Values estimated by a neural network for materials that may not exist (not first-principles results).

A neutral v_Ir center in BaIr2Ge9 (P6/mmm) (Ir-rich regime) was studied in ML-r²SCAN, where its E_form equals 3.05 eV.

A neutral v_Ge center in CoPbGe (F-43m) (Ge-rich regime) was studied in ML-r²SCAN, where its E_form equals 0.50 eV.

Within ML-r²SCAN, a neutral Fe vacancy in Sc2Fe3Rh6 (P-3m1) (Fe-rich) is found to have an E_form of 1.63 eV.

A neutral v_S center in MgFeGaS4 (Cmcm) (S-rich regime) was studied in ML-r2SCAN+U, where its E_form equals 2.16 eV.

A neutral Cs vacancy in Cs3YBi2 (Ibam) (Cs-rich) was studied in ML-r2SCAN+rVV10, where its E_form equals 1.38 eV.

Within ML-r²SCAN, a neutral v_Ta center in ordered TaW0.5Mo1.5 (Amm2) (Ta-rich regime) is found to have an E_form of 3.93 eV.

Within ML-r²SCAN, a neutral v_Y center in Y4ZrSi3 (I4/mcm) (Y-rich regime) is found to have an E_form of 2.16 eV.

A neutral v_Ti center in HfTi2S3 (P-62m) (Ti-rich regime) was studied in ML-r²SCAN, where its E_form equals 2.46 eV.

A neutral v_O center in C15H16N4O2 (Cc) (O-rich regime) was studied in ML-r²SCAN, where its E_form equals 2.28 eV.

A neutral v_Ni center in SrNi3O4 (Pmn2_1) (Ni-rich regime) was studied in ML-r²SCAN, where its E_form equals 1.59 eV.

Within ML-PBEsol, a neutral v_O center in Sc5Zr5O4 (P-3m1) (O-rich regime) is found to have an E_form of 6.11 eV.

A neutral v_Zn center in Zn2SiO5 (Imm2) (Zn-rich regime) was studied in ML-r²SCAN, where its E_form equals 6.27 eV.